crystal & space group & functional & remark & amorphous limit of the lattice thermal conductivity [W/(m·K)] \\
\hline
Na4Mg4Pb3 & Pmmm & ML-DFT (r2SCAN) & probably metallic, and in good metals electrons carry most of the heat & 0.461 \\
IrPt$_{2}$Cu & Cmmm, no. 65 & ML-DFT (r2SCAN) & probably metallic, and in good metals electrons carry most of the heat & 0.91 \\
SrCa3Zr2Pb2O12 & P31 & ML-r2SCAN+U & - & 1.26 \\
Ti$_{18}$Mn$_{8}$Cr$_{2}$In$_{3}$Ge$_{3}$ & Cc, no. 9 & ML-DFT (r2SCAN) & probably metallic, and in good metals electrons carry most of the heat & 1.04 \\
C$_{2}$H$_{12}$F$_{2}$N$_{8}$O$_{10}$Sr & P$\bar{1}$, no. 2 & ML-r2SCAN+rVV10 & - & 1.00 \\
KAsSe & Cm, no. 8 & ML-DFT (r2SCAN) & - & 0.352 \\
VMg$_{2}$Ge$_{2}$ & I4/mmm, no. 139 & ML-DFT (r2SCAN) & probably metallic, and in good metals electrons carry most of the heat & 0.92 \\
Y$_{3}$Ti$_{5}$Ga$_{2}$Co$_{8}$B$_{12}$ & Pmmm, no. 47 & ML-DFT (r2SCAN) & probably metallic, and in good metals electrons carry most of the heat & 1.89 \\
Sr$_{2}$YNbO$_{6}$ & Fm$\bar{3}$m, no. 225 & ML-DFT (r2SCAN) & - & 1.35 \\
Ca2Ni2Pd & P4/mbm & ML-DFT (r2SCAN) & probably metallic, and in good metals electrons carry most of the heat & 0.750 \\
Ra$_{2}$SrMoO$_{6}$ & C2/m, no. 12 & ML-DFT (r2SCAN) & - & 0.791 \\
Sr$_{2}$MgAs$_{2}$ & Cmc2$_{1}$, no. 36 & ML-r2SCAN+rVV10 & - & 0.579 \\
Cu$_{2}$SrBaTe$_{3}$Se & Cm, no. 8 & ML-r2SCAN+rVV10 & probably metallic, and in good metals electrons carry most of the heat & 0.399 \\
ScPtGaZn & C2/m, no. 12 & ML-DFT (r2SCAN) & probably metallic, and in good metals electrons carry most of the heat & 0.714 \\
Ti$_{6}$ZnPt$_{2}$ & C2/m, no. 12 & ML-DFT (r2SCAN) & probably metallic, and in good metals electrons carry most of the heat & 0.93 \\
Sc$_{5}$MoZn$_{4}$ & P4/mmm, no. 123 & ML-DFT (r2SCAN) & probably metallic, and in good metals electrons carry most of the heat & 0.89 \\
Ba$_{2}$Nb$_{3}$ZnSiC & R$\bar{3}$m, no. 166 & ML-DFT (r2SCAN) & probably metallic, and in good metals electrons carry most of the heat & 0.624 \\
CaPa$_{2}$SbRu$_{4}$O$_{12}$ & P1, no. 1 & ML-r2SCAN+U & - & 1.11 \\
Nb$_{2}$Y$_{3}$Si & P6$_{3}$/mmc, no. 194 & ML-DFT (r2SCAN) & probably metallic, and in good metals electrons carry most of the heat & 0.683 \\
CuIn$_{3}$As$_{2}$Se$_{2}$ & P$\bar{4}$m2, no. 115 & ML-DFT (r2SCAN) & - & 0.526 \\
LiPt$_{4}$Cu$_{2}$ & C2/m, no. 12 & ML-DFT (r2SCAN) & probably metallic, and in good metals electrons carry most of the heat & 0.821 \\
MgBa3Cu4 & P3m1 & ML-r2SCAN+rVV10 & probably metallic, and in good metals electrons carry most of the heat & 0.300 \\
Zr$_{4}$C$_{2}$PbS & P$\bar{6}$m2, no. 187 & ML-DFT (r2SCAN) & probably metallic, and in good metals electrons carry most of the heat & 1.07 \\
La$_{12}$Cu$_{6}$Al & Im$\bar{3}$, no. 204 & ML-DFT (r2SCAN) & probably metallic, and in good metals electrons carry most of the heat & 0.357 \\
SrAg$_{3}$Y$_{2}$ & P4/mmm, no. 123 & ML-DFT (r2SCAN) & probably metallic, and in good metals electrons carry most of the heat & 0.478 \\
Ti$_{3}$Nb$_{13}$ & Pm$\bar{3}$m, no. 221 & ML-DFT (r2SCAN) & probably metallic, and in good metals electrons carry most of the heat & 0.687 \\
TiIr$_{2}$Zn & P2$_{1}$/c, no. 14 & ML-DFT (r2SCAN) & probably metallic, and in good metals electrons carry most of the heat & 0.97 \\
TiTaSe$_{4}$ & P2/m, no. 10 & ML-r2SCAN+rVV10 & probably metallic, and in good metals electrons carry most of the heat & 0.515 \\
Ca$_{4}$LaSm$_{3}$Tl$_{8}$O$_{24}$ & C2/c, no. 15 & ML-r2SCAN+U & - & 0.88 \\
Ca$_{5}$Mg$_{4}$Ni & P4/mmm, no. 123 & ML-DFT (r2SCAN) & probably metallic, and in good metals electrons carry most of the heat & 0.603 \\
NaH$_{3}$Se$_{2}$O$_{6}$ & P2$_{1}$/c, no. 14 & ML-DFT (r2SCAN) & - & 0.86 \\
TaCoRuMg & F-43m & ML-DFT (r2SCAN) & probably metallic, and in good metals electrons carry most of the heat & 1.10 \\